Estimates for ideal, clean interfaces

compound  theory  remark  ideal work of separation [J/m^2]
Pm-3n Mo3Ga(111) on P6/mmm ThNi2(0001)  ML-estimated r2SCAN+rVV10  -  5.16
Nb3Pt(111)/Sr3GaN3(0001)  ML-estimated r2SCAN+rVV10  this method failed a lab check: work of separation  3.38